Rough figures, taken from calculations and perturbed at random

approximate HSE06 predicts that the Y_La–H_i pair in A-La2O3 has a binding energy (> 0 is attractive) for neutral defects of 0.15 eV.
approximate HSE06 predicts that the C_Si–P_Si pair in beta-Si3N4 [P63/m, #176] has a binding energy (> 0 is attractive) for neutral defects of 2.15 eV.
approximate HSE06 gives the Be_Ga–Ge_Ga pair in wurtzite GaN a binding energy (> 0 is attractive) for Fermi level at the conduction band minimum of 0.62 eV.
approximate HSE06 predicts that the Sr_Hf–V_O pair in baddeleyite-type HfO2 (remark: at or just beyond a band edge in HSE06) has a transition level ε(2-/3-) measured from the VBM of 5.82 eV.